Estimated by a model fitted to DFT

At the ML-predicted r2SCAN+rVV10 level, Li(110) on a scheelite-structured CaWO4(001) substrate (remark: this method failed a lab check: a work of adhesion's change between two substrates) shows a work of interfacial separation per unit area of 1 J/m².

According to ML-predicted r2SCAN+rVV10, Fm-3m ZrO2(111) on R-3 ScCl3(0001) has an interface separation energy of 0.3 J/m².

According to ML-predicted r2SCAN+rVV10, a NbAu2(10-11)/Tc(0001) junction has an interface separation energy of 4.2 J/m².

According to ML-predicted r2SCAN+rVV10, P4/mbm Hf3Si2(100) on R-3m YOF(01-12) (remark: this method failed a lab check: work of separation) has an interface separation energy of 2.1 J/m².

At the ML-predicted r2SCAN+rVV10 level, a TaSi2(0001)/CuTe(001) junction shows an interface separation energy of 1.2 J/m².

According to ML-predicted r2SCAN+rVV10, a Cr3C2(001)/PtSn(10-10) junction has an interface separation energy of 2.6 J/m².

According to ML-predicted r2SCAN+rVV10, a Ti4O5(001)/V3Si(100) junction has an interface separation energy of 3.2 J/m².

At the ML-predicted r2SCAN+rVV10 level, Fd-3m LuRh2(100) on Pm-3m ScPt3(110) shows an interface separation energy of 4.4 J/m².

At the ML-predicted r2SCAN+rVV10 level, Fd-3m LaRh2(100) on P4/mbm Nb3Si2(100) shows an interface separation energy of 4.2 J/m².

According to ML-predicted r2SCAN+rVV10, a Tb(0001)/LiPd(10-10) junction has an interface separation energy of 3.3 J/m².

At the ML-predicted r2SCAN+rVV10 level, Pn-3m Ag2O(100) on F-43m GaN(110) shows an interface separation energy of 2.4 J/m².

At the ML-predicted r2SCAN+rVV10 level, a TiSi(110)/Ni3P(110) junction shows an interface separation energy of 2.9 J/m².

According to ML-predicted r2SCAN+rVV10, Pm-3m Sr3SnO(110) on P2/c ScTaO4(010) (remark: this method failed a lab check: work of separation) has an interface separation energy of 0.9 J/m².

According to ML-predicted r2SCAN+rVV10, P63/mmc MoSe2(0001) on Fm-3m BaS(100) has an interface separation energy of 0.4 J/m².

According to ML-predicted r2SCAN+rVV10, P-3m1 MgO2H2(0001) on F-43m AlAs(111)A has an interface separation energy of 0.4 J/m².

At the ML-predicted r2SCAN+rVV10 level, P42/mnm MgF2(101) on P3121 GeO2(01-11) shows an interface separation energy of 1 J/m².

At the ML-predicted r2SCAN+rVV10 level, an YPt3(100)/Ba3Nb2O8(01-12) junction (remark: this method failed a lab check: work of separation) shows an interface separation energy of 1.1 J/m².

At the ML-predicted r2SCAN+rVV10 level, a CoAl(100)/SrHfO3(010) junction (remark: this method failed a lab check: work of separation) shows an interface separation energy of 3.5 J/m².

At the ML-predicted r2SCAN+rVV10 level, a Mo3Ga(110)/NdPt2(110) junction shows an interface separation energy of 4.1 J/m².

According to ML-predicted r2SCAN+rVV10, a Cu3Ge(100)/Pt2B(10-10) junction has an interface separation energy of 2.6 J/m².

At the ML-predicted r2SCAN+rVV10 level, a ScPt(110)/CaHI(001) junction (remark: this method failed a lab check: work of separation) shows an interface separation energy of 0.3 J/m².

At the ML-predicted r2SCAN+rVV10 level, a BaMoO4(112)/AlF3(01-12) junction shows an interface separation energy of 1 J/m².

According to ML-predicted r2SCAN+rVV10, a VRh3(100)/KSmS2(10-14) junction (remark: this method failed a lab check: work of separation) has an interface separation energy of 1.8 J/m².

According to ML-predicted r2SCAN+rVV10, an YAg(110)/CaCrO4(110) junction (remark: this method failed a lab check: work of separation) has an interface separation energy of 2.2 J/m².